Surrogate-model predictions

Task: estimate the ML-estimated r²SCAN+rVV10 result for the Hf2Ge(101)/Ba3In2O6(001) interface (remark: this method failed a lab check: work of separation).
Answer: interface separation energy 1.99 J m-2

Task: estimate the ML-estimated r²SCAN+rVV10 result for the ScPt3(111)/silica(101) (I-42d) interface (remark: this method failed a lab check: work of separation).
Answer: interface separation energy 2.28 J m-2

Task: estimate the ML-estimated r²SCAN+rVV10 result for Pm-3m SmRh(110) on P21/c MoO2(10-1).
Answer: interface separation energy 2.57 J m-2

Task: estimate the ML-estimated r²SCAN+rVV10 result for the rhodium silicide (110)/SrMg(110) interface.
Answer: interface separation energy 2.29 J m-2

Task: estimate the ML-estimated r²SCAN+rVV10 result for the hafnium(0001)/lithium zinc phosphide (110) interface (remark: this method failed a lab check: work of separation).
Answer: interface separation energy 2.48 J m-2

Q: What does ML-estimated r²SCAN+rVV10 give for Cmcm YGe(111) on P42/mnm Ti2N(111)?
A: The interface separation energy is 3.21 J m-2.

Q: What does ML-estimated r²SCAN+rVV10 give for the praseodymium oxytelluride (101)/Gd3BiO3(001) interface?
A: The interface separation energy is 1.98 J m-2.

Q: What does ML-estimated r²SCAN+rVV10 give for the copper dialuminide (110)/rhodium(100) interface?
A: The interface separation energy is 5.47 J m-2.

Task: estimate the ML-estimated r²SCAN+rVV10 result for the cubic zirconia(111)/ZnPdF6(0001) interface.
Answer: interface separation energy 0.9 J m-2

Q: What does ML-estimated r²SCAN+rVV10 give for the Cu3Sn(100)/beryllium selenide (110) interface (remark: this method failed a lab check: work of separation)?
A: The interface separation energy is 0.48 J m-2.

Q: What does ML-estimated r²SCAN+rVV10 give for the B13C2(0001)/Si2CN4(100) interface (remark: this method failed a lab check: work of separation)?
A: The interface separation energy is 2.64 J m-2.

Task: estimate the ML-estimated r²SCAN+rVV10 result for the chromium(110)/magnesium aluminate (001) interface (remark: this method failed a lab check: a work of adhesion's change between two substrates).
Answer: work of interfacial separation per unit area 1.31 J m-2

Task: estimate the ML-estimated r²SCAN+rVV10 result for the Nb3Al2C(100)/LaPb3(110) interface.
Answer: interface separation energy 2.22 J m-2

Task: estimate the ML-estimated r²SCAN+rVV10 result for the LuMg(110)/CoPt(100) interface.
Answer: interface separation energy 4.63 J m-2

Task: estimate the ML-estimated r²SCAN+rVV10 result for the aluminum(100)/copper indium diselenide (103) interface (remark: this method failed a lab check: work of separation).
Answer: interface separation energy 1.13 J m-2

Task: estimate the ML-estimated r²SCAN+rVV10 result for the CuZn(110)/gallium nitride (11−20) interface (remark: this method failed its lab check).
Answer: work of interfacial separation per unit area 1.64 J m-2

Q: What does ML-estimated r²SCAN+rVV10 give for P63/mmc TaS2(0001) on Cmcm Ta3N5(110) (remark: this method failed a lab check: work of separation)?
A: The interface separation energy is 0.75 J m-2.

Task: estimate the ML-estimated r²SCAN+rVV10 result for the BaZrN2(001)/bismuth disulfide (10-1) interface.
Answer: interface separation energy 1.18 J m-2

Q: What does ML-estimated r²SCAN+rVV10 give for the AlB2-type yttrium disilicide (10-10)/orthorhombic strontium zirconate (001) interface (remark: this method failed a lab check: work of separation)?
A: The interface separation energy is 1.18 J m-2.

Q: What does ML-estimated r²SCAN+rVV10 give for Be(0001) on TiSi(001) (FeB structure) (remark: this method has passed no lab check, and failed one on pairs that react)?
A: The work of interfacial separation per unit area is 2.46 J m-2.

Task: estimate the ML-estimated r²SCAN+rVV10 result for Pmc21 InGaN2(010) [wurtzite (10-10)] on I4/mmm K2HgO2(110).
Answer: interface separation energy 0.86 J m-2

Q: What does ML-estimated r²SCAN+rVV10 give for Pm-3m PaIr3(111) on R-3m MgAl2Se4(0001) (remark: this method failed a lab check: work of separation)?
A: The interface separation energy is 0.85 J m-2.

Task: estimate the ML-estimated r²SCAN+rVV10 result for the niobium pentoxide (100)/tungsten diselenide (0001) interface.
Answer: interface separation energy 0.38 J m-2

Q: What does ML-estimated r²SCAN+rVV10 give for the copper(110)/RbLaSe2(0001) interface (remark: this method failed a lab check: work of separation)?
A: The interface separation energy is 0.33 J m-2.